Estimated by a model fitted to DFT

ML-predicted HSE06 run on β-Ga2O3, Hf on Ga's site next to interstitial Li finished: defect-pair binding energy for Hf_Ga(+1) + Li_i(+1) → Hf_Ga–Li_i(+2) = -0.39 eV
ML-predicted HSE06 run on zinc-blende ZnS, nearest-neighbour pair of substitutional Mg on the Zn site and the Ga-on-S substitution finished: binding energy for all-neutral constituents = 0.12 eV
surrogate HSE06 run on alpha-Al2O3 in R-3c, iron at an aluminum site next to silicon at an oxygen site finished: binding energy with pair and constituents neutral = 1.59 eV
ML-estimated HSE06 run on tetragonal SrTiO3, Se at a site normally held by O next to substitutional Ga on the Sr site finished: binding energy (Fermi level at the conduction band's bottom) = 0.52 eV
estimated HSE06 run on 4H-SiC, nearest-neighbor pair of N replacing a Si atom and substitutional Be on the Si sublattice finished: pair binding energy (Be_Si(-2) + N_Si(0) → Be_Si–N_Si(-2)) = 0.43 eV
ML-predicted HSE06 run on α-quartz SiO2 in P3221, interstitial N atom and Zr at a site normally held by Si on neighbouring sites finished: binding energy (positive if they attract) (between neutral defects) = 0.42 eV
estimated HSE06 run on bulk 2H-MoS2, nearest-neighbor pair of a Cr atom at an interstitial site and C at a S site finished: binding energy for all-neutral constituents = 2.86 eV
ML-estimated HSE06 run on monoclinic HfO2 in P21/c, nearest-neighbour configuration of Al occupying one Hf site and one Br atom in place of a host O atom finished: complex binding energy, Al_Hf(-1) + Br_O(-1) → Al_Hf–Br_O(-2) = 1.1 eV